A machine-learned model estimated all of the following values to approximate the stated functional; they are not calculations or measurements. Some random noise has been added.

Question: For the Cl_i defect in the first coordination shell of substitutional Bi on the Ge site in germanium, what is the binding energy (neutral pair relative to its separate neutral parts, positive if bound) in estimated HSE06? Answer: about 0.43 eV.
Within the estimated HSE06 approximation, the binding energy (separated minus paired, all defects neutral) for Ge containing the Sr_Ge substitutional defect and Ag at an interstitial site as nearest neighbours takes the value about 2.31 eV.
Within the estimated HSE06 approximation, the neutral-pair binding energy for Ru substituting for Ge immediately neighbouring W at an interstitial site in quartz-type GeO2 takes the value about 6.23 eV.
The predicted association energy (energy released on pairing, with all species neutral) for Fe on a host lattice site directly beside a single Se atom replacing Ge in Ge, using estimated HSE06, is 2.0 eV.
The binding energy (drop in energy from two distant neutral defects to one neutral pair) for Zn at a site normally held by Si adjacent to the Fe interstitial in SiGe, ordered as zinc blende (the real alloy is random), according to estimated HSE06, is 1.7 eV.
Here the full dissociation energy (cost of separating the cluster into a vacancy and individual dopants, all neutral) for a cluster of one Bi and two Mg substituted next to a vacancy in germanium is given by estimated HSE06 as 4.6 eV.
Property: relaxed adhesion energy (work per area to split the interface, minimized over which surface keeps the impurity); system: the NiAl(110)/Y-ended aluminium diboride-type YB2(11-21) boundary decorated with 9.1e14 Zr atoms per square centimetre (remark: this method has passed no lab check, and failed one on pairs that react); estimated r2SCAN+rVV10 value: 3.2 J/m².
Here the segregation energy (dopant energy at the best interface site minus that inside the semiconductor) for the Au_i defect in the interfacial region of NbIr/Si(001) (remark: an idealized interface) is given by estimated r2SCAN as -2.1 eV.
Entry for SiGe, ordered as zinc blende (the real alloy is random) with In substituting for Ge sitting right next to Pt on the Ge sublattice: estimated HSE06 pair binding strength (energy by which the neutral pair lies below its separate neutral constituents) = 0.4 eV.
In estimated HSE06, the interstitial detachment energy (cost of moving the added interstitial far from the cluster, all species neutral) associated with interstitial Na trapped by a vacancy decorated with one Se on adjacent substitutional sites in Ge is about 1.5 eV.
Next is the complex formed when an extra vanadium atom between lattice sites joins a monovacancy with two Al substituted in its first shell in Ge (Fd-3m) (remark: all defects neutral), where estimated HSE06 puts the interstitial trapping energy at 2.4 eV.
The work of separation for V(110) bonded to Hf-ended orthorhombic perovskite-type SrHfO3(101) with Cl at 0.38 monolayer coverage in between (remark: this method failed a lab check: a work of adhesion's change between two substrates), according to estimated r2SCAN+rVV10, is about 0.3 J/m2.
What does estimated HSE06 give for the pair dissociation energy (energy needed to split the neutral pair into isolated neutral defects) of the first-neighbour pair formed by the Nb_i defect and the Bi-on-O substitution in HfSiO4? about 4.36 eV.
Next is Mo at an interstitial site at the Si(001) face beneath a layer of Ir (remark: an idealized interface), where estimated r2SCAN puts the segregation energy at about -2.2 eV.
For a system consisting of a substitutional Be atom at the interface that Si(110) forms with Gd3Si5 (remark: an idealized interface), the estimated r2SCAN segregation energy per dopant atom is -1.86 eV.
Estimated r2SCAN predicts the separation energy per unit area (after relaxation, impurity kept on the side that minimizes the energy) for the Au(111)/Ga2O3(11-20) (corundum structure) interface after the addition of O at an areal density of 11.7 nm^-2 (remark: not checked against measurements) to be 0.2 J/m².
According to estimated r2SCAN, the segregation energy per atom (most stable interface position minus a position inside the semiconductor) for an interface between Hf5Ga3 and Si(001) containing one B atom in place of a host Si atom (remark: an idealized interface) equals -2.14 eV.
The interfacial dopant segregation energy obtained with estimated r2SCAN for the Ru interstitial at the interface of K on Si(111) (remark: an idealized interface) is -1.1 eV.
